Values estimated by a neural network for materials that may not exist (not calculations)

* CuNi5BiSb5 [P-6m2]: ML-r2SCAN unscreened plasma frequency 4.7 eV
* rhombohedral Zr-Pd compound Zr$_{3}$Pd$_{4}$ [R$\bar{3}$], neutral missing Zr atom, at the Zr-rich extreme: ML-r2SCAN formation energy E$_{f}$ 2.4 eV
* Cu2B2FeSe3 [C2]: ML-r2SCAN static relative permittivity 15
* trigonal CaCu$_{2}$S$_{2}$ (calcium copper sulfide) [P$\bar{3}$m1], H in an interstitial position: ML-r2SCAN with HSE06 band edges (remark: further charges may be stable) E(1−/0) - E$_{VBM}$ 1.2 eV
* monoclinic BiCl5KLi [C2/c, monoclinic]: ML-r2SCAN+rVV10 effective hole mass 2.2 m_0
* amorphous GeBLaBiO$_{x}$ (Ge:B:La:Bi = 73:13:9:5): ML-r2SCAN+rVV10 (remark: a learned potential made the glass) material density 4.2 g/cm³
* orthorhombic Ta$_{2}$MoO$_{8}$ (tantalum molybdenum oxide) [Cmcm], (101)-oriented surface: ML-r2SCAN+rVV10 ionization potential (IP) 7.5 eV
* trigonal In$_{8}$Ga$_{15}$Cu$_{7}$S$_{31}$ (indium gallium copper sulfide) [P3m1], at T = 300 K: ML-r2SCAN isotopically pure lattice thermal conductivity 3.2 W/mK
* monoclinic CsBiO$_{3}$ (cesium bismuth oxide) [P2$_{1}$/c], (010)-oriented surface: ML-r2SCAN+rVV10 surface energy per unit area 0.4 J m⁻²
* Ti4Al2C3 [R-3m]: ML-r2SCAN formation energy from the elements -0.8 eV atom⁻¹
* orthorhombic Ca$_{5}$Sb$_{2}$Te$_{2}$ [Cmce], at T = 300 K: ML-r2SCAN+rVV10 isotopically pure lattice thermal conductivity 1.1 W/mK
* AlTaO4 [P21/c]: ML-r2SCAN (remark: without LO-TO splitting) ω$_{max}$(Γ) 896 cm-1
* LaGa0.25Y0.75O3/PbTiO3 on BaSnO3(001): an ML model of a dielectric-dependent hybrid + spin-orbit coupling (remark: this method failed a lab check) VBO (first layer − the second layer) -1.0 eV
* Fm-3m NaBr(100) on P42/m La2Pd2O5(111): ML-r2SCAN+rVV10 with HSE06 band edges VBO (film − the substrate) -1.4 eV
* PtO$_{2}$(100) [Pnnm] on Sr$_{3}$Ti$_{2}$O$_{7}$(001) [I4/mmm]: ML-r2SCAN+rVV10 (remark: this method failed a lab check) work of separation per unit area 1.1 J m⁻²
* CoFe on a-ZrO$_{2}$: ML-r2SCAN (remark: a learned potential made the glass) work per unit area to separate the interface without relaxation 2.2 J m⁻²
* (Na,Ra)O$_{x}$-inserted amorphous SiO$_{2}$/HfO$_{2}$ (inserted cations: 50% Na, 50% Ra): ML-r2SCAN (remark: a learned potential made the glass; this method failed a lab check; the HfO2 is largely crystalline) shift in threshold voltage -1.49 V
* monoclinic rubidium ozonide (RbO$_{3}$) [P2$_{1}$/c]: ML-HSE06 optical permittivity ε$_{opt}$ 2.3
* tetragonal La$_{2}$Co$_{4}$ZnSb$_{3}$ (lanthanum cobalt zinc antimonide) [P$\bar{4}$m2]: ML-r2SCAN unscreened plasma frequency 2.0 eV
* rhombohedral Ta-Nb-Zn-Rh compound Ta$_{3}$Nb$_{8}$Zn$_{10}$Rh$_{9}$ [R$\bar{3}$m]: ML-r2SCAN estimated energy gap 0.0 eV
* triclinic C$_{4}$H$_{14}$N$_{2}$O$_{7}$S$_{2}$Zn [P$\bar{1}$]: ML-r2SCAN+rVV10 effective hole mass 10 m_0
* monolayer BiOBr on TiTe2: ML-r2SCAN+rVV10 with HSE06 band edges (remark: this method failed a lab check) n-type Schottky barrier height 0.1 eV
* orthorhombic CaRh$_{4}$Ge$_{2}$ (calcium rhodium germanide) [Cmmm], (041)-oriented surface: ML-RPBE RPBE adsorption energy of N -0.1 eV
* rhombohedral In$_{26}$LiAs$_{26}$I [R3m]: ML-HSEsol formation energy from the elements -0.3 eV atom⁻¹
* hexagonal Zn-Cd-Co compound Zn$_{2}$Cd$_{8}$Co [P6$_{3}$/m]: ML-r2SCAN estimated energy gap 0.0 eV
* YC$_{2}$/O-terminated diamond(001): ML-r2SCAN with HSE06 band edges (remark: this method failed a lab check) n-type Schottky barrier height 3.7 eV
* low-pressure magnesium boron nitride, Fe incorporated on the Mg sublattice, under the most favorable growth conditions for the defect: ML-r2SCAN with HSE06 band edges (remark: further charges may be stable) formation energy for E$_{F}$ in the middle of the band gap 0.8 eV
* orthorhombic AgInTiS$_{4}$ (silver indium titanium sulfide) [Pbcn]: ML-r2SCAN compression modulus 73 GPa
* triclinic SnCu$_{3}$MnYSrO$_{10}$ [P$\bar{1}$]: ML-r2SCAN+U (remark: without LO-TO splitting) ω$_{max}$(Γ) 675 cm-1
* ZrGe$_{2}$ in bilayer form: ML-r2SCAN+rVV10 (remark: this method failed a lab check) separation energy per unit area 0.41 J m⁻²
* orthorhombic Sm$_{2}$SiO$_{3}$ [P2$_{1}$2$_{1}$2$_{1}$], neutral missing O atom, at the O-rich extreme: ML-r2SCAN formation energy E$_{f}$ 6.1 eV
* Ru(10$\bar{1}$0) contact to monolayer WSSe (S side down): ML-r2SCAN+rVV10 with HSE06 band edges (remark: this method failed a lab check) n-type Schottky barrier height 0.7 eV